- La$_6$Cd$_2$BiTe$_3$ (space group C2/m): ML-r2SCAN+rVV10 average volume per atom 34 Å3/atom
- KNiGaAlS$_4$ (space group C2/c): ML-HSEsol average volume per atom 22 Å3/atom
- ordered Sr$_{0.5}$Ca$_{0.5}$SnZn (space group P4mm): ML-r2SCAN+rVV10 average volume per atom 26 Å3/atom
- SnPo (space group Fm$\bar{3}$m): ML-r2SCAN+rVV10 average volume per atom 34 Å3/atom
- Ba$_2$ReC$_2$ (space group Pnma): ML-PBEsol average volume per atom 24 Å3/atom
- Pb3Cu4Sn (space group P4/mmm): ML-r²SCAN average volume per atom 20 Å3/atom
- Sr$_2$MgSe$_3$ (space group Pnma): ML-PBEsol average volume per atom 27 Å3/atom
- Mg$_{26}$Si$_{13}$Ag$_9$ (space group P6$_2$22): ML-r²SCAN average volume per atom 19 Å3/atom